Estimates from a network trained on simulations for known or invented materials (not calculations)

At the ML model of a learned potential level, amorphous silicon lanthanum tantalum oxynitride (Si0.62La0.21Ta0.17O1.391N0.392) shows a density of 4.42 g/cm³.

According to ML-r2SCAN+rVV10, amorphous silicon lanthanum oxynitride (Si0.67La0.33O0.861N0.649) (remark: a learned potential made the glass) has a ΔE_form of -2.42 eV atom⁻¹.

According to ML-DFT-HSE06, AlInTi4C2 [P-6m2, No. 187] has an estimated Eg of 0.00 eV.

At the ML-r2SCAN+rVV10 level, amorphous W0.74Y0.26O2.61 (remark: a learned potential made the glass) shows a ΔE_form of -2.60 eV atom⁻¹.

According to ML-HSE06 + spin-orbit coupling, the interface of Al0.3125Ga0.6875As0.9375Sb0.0625 with Al0.4375Ga0.5625As0.25Sb0.75 on a (001) In0.05Ga0.95As substrate (remark: this method failed a lab check) has a conduction band offset ΔEc (positive if lower in Al0.3125Ga0.6875As0.9375Sb0.0625) of 0.03 eV.

According to ML-DFT-r2SCAN, the Ga2Zn6S9(100) surface [P-4n2, No. 118] has a valence band maximum below the vacuum level of 6.43 eV.

At the ML-DFT-r2SCAN level, CoAg2O5 [C2/c, No. 15] shows a free-carrier plasma frequency of 1.66 eV.

According to ML-r2SCAN+rVV10 with HSE06 band edges, orthorhombic Bi2TeO6(110) contacted by CaCu5-type YCo5(0001) (remark: this method failed a lab check) has a ΦBn of -0.01 eV.

At the ML-r2SCAN+U level, Mo2Nd2O7 [I41/a, No. 88] shows a CBM effective mass of 1.63 m_e.

According to ML-DFT-r2SCAN, the point defect Vac_Gd^× in Gd2CaO4 [Pnma, No. 62] (Gd-rich) has an E_form of 12.32 eV.

At the ML-r2SCAN+rVV10 with HSE06 band edges level, I41/a CaMoO4(112) on Cm ScAl3N4(010) [wurtzite (11-20)] shows a valence band offset ΔEv (positive if lower in ScAl3N4) of -1.85 eV.

At the ML-r2SCAN+rVV10 with HSE06 band edges level, tetragonal BiOI(001) contacted by antiperovskite Ti3AlC(100) (remark: this method failed a lab check) shows a ΦBn of -0.61 eV.